Estimated by a model fitted to DFT

Formula & Symmetry & System & Functional & Remark & Result \\
\hline
HfZrO4 & Pc & Mn_Hf-P_O complex, an ordered alloy & estimated HSE06 & shallow levels aren't counted & +6/+4 thermodynamic level below the CBM 4.28 eV \\
InGaZnO4 & P2/m & Al_Ga-Ge_In complex, an ordered alloy & ML-HSE06 & - & neutral-state association energy -0.02 eV \\
baddeleyite (ZrO2) & - & barium replacing a zirconium atom paired with tantalum in place of one zirconium atom & ML-estimated HSE06 & shallow levels aren't counted & transition level above valence band (+2/+1) 0.54 eV \\
ZrSiO4 & - & mobile interstitial Ta in charge state +3, zircon-type & ML-r2SCAN & - & kinetic barrier to long-range diffusion 0.99 eV \\
wurtzite GaN & - & nearest-neighbour configuration of Br at a site normally held by N and an interstitial Fe atom & ML-predicted HSE06 & - & binding energy evaluated at the valence band's top -1.94 eV \\
bulk 2H-WS2 & - & C in place of one W atom next to a Ni atom at an interstitial site & ML-predicted HSE06 & - & neutral complex dissociation energy 1.62 eV \\
zinc-blende AlAs & - & chlorine on the arsenic site beside beryllium replacing an aluminum atom & estimated HSE06 & - & pair binding energy (Be_Al(-1) + Cl_As(+2) → Be_Al–Cl_As(+1)) 1.19 eV \\
4H-SiC & - & interstitial N adjacent to substitutional Cr on the C site & surrogate HSE06 & shallow levels aren't counted & depth of the +2/+1 level below the CBM 2.83 eV \\
silicon & - & nearest-neighbor pair of a Li_i interstitial and substitutional Re on the Si sublattice & ML-estimated HSE06 & shallow levels aren't counted & transition level above valence band (+1/0) 0.99 eV \\
α-quartz SiO2 & - & substitutional N on the O sublattice paired with an extra, interstitial Fe atom & ML-predicted HSE06 & - & neutral complex dissociation energy 2.68 eV \\
zinc-blende GaAs & F-43m & Cu on Ga's site next to interstitial Cl & estimated HSE06 & shallow levels aren't counted & 0/-1 charge-state transition energy above the VBM 0.23 eV \\
α-BeO & - & substitutional Li on the Be site paired with the Fe-on-Be substitution at nearest-neighbour distance & estimated HSE06 & - & equilibrium binding energy at mid-gap 0.12 eV \\
polar orthorhombic HfO2 & - & single Mo atom replacing Hf directly beside As occupying one O site & surrogate HSE06 & - & binding energy with the Fermi level at the host's own trapped hole's level -2.53 eV \\
alpha-Al2O3 & R-3c & C on the Al sublattice paired with Sn on the Al sublattice at nearest-neighbour distance & surrogate HSE06 & shallow levels aren't counted & transition level above valence band (+2/+1) 4.38 eV \\
rutile GeO2 & P42/mnm & O_Ge-Sc_Ge complex & ML-HSE06 & shallow levels aren't counted & transition level for 0/-1 relative to the VBM 1.84 eV \\
HfSiO4 & I41/amd & migration of interstitial manganese, zircon-type, charge +2 & ML-estimated r2SCAN & - & kinetic barrier to long-range diffusion 0.34 eV \\